Properties predicted by machine learning (not first-principles results).

Q: What does an ML model of the study of adsorption in HSE06 (starting from r2SCAN+rVV10's structures) give for the (101) surface of Ti3Co4As4 (space group Pm)?
A: The energy of adsorption of CO from the Heyd–Scuseria–Ernzerhof (HSE06) functional is -2.24 eV.

Task: estimate the ML-r²SCAN result for a (010)-oriented surface of orthorhombic ZnGa$_{2}$Al (space group Cmcm, No. 63).
Answer: E$_{vac}$ − E$_{F}$ 4.43 eV

Task: estimate the ML-r2SCAN on a learned potential's paths result for Ba migration by the vacancy mechanism in Ba5NbN5 (space group Pbcm) (charge: 2, path: the easiest).
Answer: migration barrier 0.86 eV

Task: estimate the ML-r²SCAN result for a dilute Si solute in Ti (space group P6/mmm).
Answer: impurity solution energy relative to its pure element -1.32 eV

Q: What does ML-r²SCAN give for MgGa2 (space group Imma)?
A: The electrical resistivity at 300 K is 15.6 μΩ cm.

Q: What does ML-r²SCAN give for an amorphous SiO$_{2}$/HfO$_{2}$ stack with an oxide layer whose cations are 75% actinium and 25% technetium (remark: a learned potential made the glass; this method failed a lab check; the HfO2 is largely crystalline)?
A: The Vth change is -0.553 V.

Q: What does ML-r²SCAN give for BiSbSSe (space group Pmc21)?
A: The electron effective mass is 0.253 m_0.

Q: What does ML-r²SCAN give for a (111)-oriented surface of orthorhombic CrGe$_{3}$ (space group Cmmm, No. 65)?
A: The E$_{vac}$ − E$_{F}$ is 4.34 eV.